Neural-network predictions for materials that may not exist (not simulated directly).

a-Ti0.8Be0.2O1.8 on a GaN substrate by ML-r2SCAN with hybrid band edges (remark: a learned potential made the glass; this method failed a lab check) => conduction-band offset ΔE_c (Ti0.8Be0.2O1.8 relative to GaN) 0.7 eV
amorphous Zr0.7Sc0.3O1.13N0.48 on 4H-SiC by ML-r2SCAN with hybrid band edges (remark: a learned potential made the glass; this method failed a lab check) => conduction-band offset ΔE_c (Zr0.7Sc0.3O1.13N0.48 relative to 4H-SiC) -0.3 eV
amorphous Nd0.7Dy0.3O1.5 on 4H-SiC by ML-r2SCAN with hybrid band edges (remark: a learned potential made the glass; this method failed a lab check; 4f levels left out) => conduction-band offset ΔE_c (Nd0.7Dy0.3O1.5 relative to 4H-SiC) -0.3 eV
a-YTaO4 on a GaN substrate by ML-r2SCAN with hybrid band edges (remark: a learned potential made the glass; this method failed a lab check) => conduction-band offset ΔE_c (YTaO4 relative to GaN) 1.6 eV
a-Lu2O3 on a MoSe2 monolayer substrate by ML-r2SCAN with hybrid band edges (remark: a learned potential made the glass; this method failed a lab check) => conduction-band offset ΔE_c (Lu2O3 relative to MoSe2) 2.7 eV
a-La0.8Zr0.2O1.6 on a GaAs substrate by ML-r2SCAN with hybrid band edges (remark: a learned potential made the glass; this method failed a lab check) => conduction-band offset ΔE_c (La0.8Zr0.2O1.6 relative to GaAs) 2.0 eV
a-N0.6Sb0.4O1.9 on a Si substrate by ML-r2SCAN with hybrid band edges (remark: a learned potential made the glass; this method failed a lab check) => conduction-band offset ΔE_c (N0.6Sb0.4O1.9 relative to Si) 1.0 eV
amorphous Al0.6Si0.4O1.24N0.31 on 4H-SiC by ML-r2SCAN with hybrid band edges (remark: a learned potential made the glass; this method failed a lab check) => conduction-band offset ΔE_c (Al0.6Si0.4O1.24N0.31 relative to 4H-SiC) 1.4 eV
a-Be0.5Si0.5O1.09N0.27 on an InGaAs2 substrate by ML-r2SCAN with hybrid band edges (remark: a learned potential made the glass; this method failed a lab check) => conduction-band offset ΔE_c (Be0.5Si0.5O1.09N0.27 relative to InGaAs2) 4.1 eV
a-Ca0.8Dy0.2O1.1 on a MoTe2 monolayer substrate by ML-r2SCAN with hybrid band edges (remark: a learned potential made the glass; this method failed a lab check; 4f levels left out) => conduction-band offset ΔE_c (Ca0.8Dy0.2O1.1 relative to MoTe2) 2.7 eV
a-GaO1.29N0.14 on a GaSb substrate by ML-r2SCAN with hybrid band edges (remark: a learned potential made the glass; this method failed a lab check) => conduction-band offset ΔE_c (Ga1O1.29N0.14 relative to GaSb) 0.0 eV
a-Ti0.6Zr0.4O2 on a 4H-SiC substrate by ML-r2SCAN with hybrid band edges (remark: a learned potential made the glass; this method failed a lab check) => conduction-band offset ΔE_c (Ti0.6Zr0.4O2 relative to 4H-SiC) -0.3 eV
amorphous Ga2Ti2O7 on Si3Ge by ML-r2SCAN with hybrid band edges (remark: a learned potential made the glass; this method failed a lab check) => conduction-band offset ΔE_c (Ga2Ti2O7 relative to Si3Ge) 0.6 eV
a-Mg0.7Zr0.3O1.3 on an InAs substrate by ML-r2SCAN with hybrid band edges (remark: a learned potential made the glass; this method failed a lab check) => conduction-band offset ΔE_c (Mg0.7Zr0.3O1.3 relative to InAs) 3.2 eV
a-Hf0.6Lu0.4O1.8 on an AlGaAs2 substrate by ML-r2SCAN with hybrid band edges (remark: a learned potential made the glass; this method failed a lab check) => conduction-band offset ΔE_c (Hf0.6Lu0.4O1.8 relative to AlGaAs2) 1.4 eV
amorphous Ti0.6Hf0.4O1.45N0.36 on 4H-SiC by ML-r2SCAN with hybrid band edges (remark: a learned potential made the glass; this method failed a lab check) => conduction-band offset ΔE_c (Ti0.6Hf0.4O1.45N0.36 relative to 4H-SiC) -0.6 eV
a-Ti0.9Nb0.1O1.25N0.53 on a WSe2 monolayer substrate by ML-r2SCAN with hybrid band edges (remark: a learned potential made the glass; this method failed a lab check) => conduction-band offset ΔE_c (Ti0.9Nb0.1O1.25N0.53 relative to WSe2) -0.4 eV
a-P0.8Y0.2O2.3 on a WS2 monolayer substrate by ML-r2SCAN with hybrid band edges (remark: a learned potential made the glass; this method failed a lab check) => conduction-band offset ΔE_c (P0.8Y0.2O2.3 relative to WS2) 2.8 eV
a-Ta0.9Lu0.1O2.4 on a GaN substrate by ML-r2SCAN with hybrid band edges (remark: a learned potential made the glass; this method failed a lab check) => conduction-band offset ΔE_c (Ta0.9Lu0.1O2.4 relative to GaN) 1.3 eV
a-Sr0.6Zr0.4O1.02N0.25 on a WSe2 monolayer substrate by ML-r2SCAN with hybrid band edges (remark: a learned potential made the glass; this method failed a lab check) => conduction-band offset ΔE_c (Sr0.6Zr0.4O1.02N0.25 relative to WSe2) 2.5 eV
a-Ca0.5Y0.5O1.07N0.12 on a 4H-SiC substrate by ML-r2SCAN with hybrid band edges (remark: a learned potential made the glass; this method failed a lab check) => conduction-band offset ΔE_c (Ca0.5Y0.5O1.07N0.12 relative to 4H-SiC) -0.4 eV
a-TmPO4 on an InGaP2 substrate by ML-r2SCAN with hybrid band edges (remark: a learned potential made the glass; this method failed a lab check; 4f levels left out) => conduction-band offset ΔE_c (TmPO4 relative to InGaP2) 3.4 eV
a-Sc0.7Mg0.3O0.82N0.35 on a Si3Ge substrate by ML-r2SCAN with hybrid band edges (remark: a learned potential made the glass; this method failed a lab check) => conduction-band offset ΔE_c (Sc0.7Mg0.3O0.82N0.35 relative to Si3Ge) 1.5 eV
a-La0.6Al0.4O1.29N0.14 on a GaN substrate by ML-r2SCAN with hybrid band edges (remark: a learned potential made the glass; this method failed a lab check) => conduction-band offset ΔE_c (La0.6Al0.4O1.29N0.14 relative to GaN) 1.8 eV